{"compound": "Mg0.55Si0.45O1.45 glass", "method": "an ML model of a learned potential", "density [g/cm³]": 2.67}
{"compound": "amorphous Si51Sc29Al10La10 oxide", "method": "an ML model of a learned potential", "density [g/cm³]": 3.17}